Machine-learning estimates, not calculations

{"compound": "Sc(0001) on C-ended Ti3AlC(001) (antiperovskite structure)", "method": "ML-estimated r2SCAN+rVV10", "remark": "this method has passed no lab check, and failed one on pairs that react", "work of separation [J m-2]": 3.26}
{"compound": "hexagonal C(0001)/β-Mo2N(001)", "method": "ML-estimated r2SCAN+rVV10", "work of separation [J m-2]": 0.78}
{"compound": "monoclinic Ta2Se3(10-1)/hexagonal Mg(10-10)", "method": "ML-estimated r2SCAN+rVV10", "work of separation [J m-2]": 0.69}
{"compound": "rhombohedral Bi(01-12)/cubic Laves phase PrPt2(111)", "method": "ML-estimated r2SCAN+rVV10", "work of separation [J m-2]": 1.93}
{"compound": "film of TiAl(101) on ZnGa2O4(001)", "method": "ML-estimated r2SCAN+rVV10", "remark": "this method failed a lab check: a work of adhesion's change between two substrates", "work of separation [J m-2]": 1.72}
{"compound": "P21/m MoTe2(001) on Pnma CoB(001)", "method": "ML-estimated r2SCAN+rVV10", "work of separation [J m-2]": 1.11}
{"compound": "orthorhombic Ge2ON2(010)/triclinic Ca2V2O7(100)", "method": "ML-estimated r2SCAN+rVV10", "work of separation [J m-2]": 1.52}
{"compound": "film of Au(001) on SrMoO4(001)", "method": "ML-estimated r2SCAN+rVV10", "remark": "this method failed a lab check: a work of adhesion's change between two substrates", "work of separation [J m-2]": 0.55}
{"compound": "cubic CdSe(110)/cubic BaSnO3(110)", "method": "ML-estimated r2SCAN+rVV10", "work of separation [J m-2]": 1.13}
{"compound": "cubic Li2Te(110)/tetragonal Na2HgO2(001)", "method": "ML-estimated r2SCAN+rVV10", "work of separation [J m-2]": 0.36}
{"compound": "P63/mmc Ru(0001) on P63mc KSnAs(10-10)", "method": "ML-estimated r2SCAN+rVV10", "remark": "this method failed a lab check: work of separation", "work of separation [J m-2]": 1.98}
{"compound": "orthorhombic BaAg2(011)/α-W(110)", "method": "ML-estimated r2SCAN+rVV10", "work of separation [J m-2]": 2.09}
{"compound": "tetragonal La2Pd2O5(100)/hexagonal ScAl3C3(0001)", "method": "ML-estimated r2SCAN+rVV10", "work of separation [J m-2]": 2.22}
{"compound": "Fm-3m Co2MnSi(110) on Pm-3m ScPt(110)", "method": "ML-estimated r2SCAN+rVV10", "work of separation [J m-2]": 3.35}
{"compound": "B2 YAg(111)/hexagonal BaAg5(0001)", "method": "ML-estimated r2SCAN+rVV10", "work of separation [J m-2]": 2.23}
{"compound": "Pnma Cr3C2(001) on P63/mmc Co(0001)", "method": "ML-estimated r2SCAN+rVV10", "work of separation [J m-2]": 4.87}
{"compound": "trigonal HfTe2(0001)/rhombohedral CsICl2(10-11)", "method": "ML-estimated r2SCAN+rVV10", "remark": "this method failed a lab check: work of separation", "work of separation [J m-2]": 0.19}
{"compound": "cubic Cu3Au(100)/NaCl-type ThSe(100)", "method": "ML-estimated r2SCAN+rVV10", "work of separation [J m-2]": 1.85}
{"compound": "α-W(100)/cubic SrHg(100)", "method": "ML-estimated r2SCAN+rVV10", "work of separation [J m-2]": 2.35}
{"compound": "film of Pt(001) on O-terminated PtCoO2(01−11)", "method": "ML-estimated r2SCAN+rVV10", "remark": "this method has passed no lab check, and failed one on pairs that react", "work of separation [J m-2]": 2.29}
{"compound": "anti-ThCr2Si2-type Gd2BiO2(101)/cubic LaZn(110)", "method": "ML-estimated r2SCAN+rVV10", "work of separation [J m-2]": 1.76}
{"compound": "cubic RuGe(100)/tetragonal SnO2(100)", "method": "ML-estimated r2SCAN+rVV10", "work of separation [J m-2]": 1.47}
{"compound": "trigonal Sm2O2S(01-11)/monoclinic Bi2In4S9(001)", "method": "ML-estimated r2SCAN+rVV10", "work of separation [J m-2]": 0.67}
{"compound": "Pmmn Cu3Al(001) on Fm-3m LaMg3(100)", "method": "ML-estimated r2SCAN+rVV10", "work of separation [J m-2]": 2.18}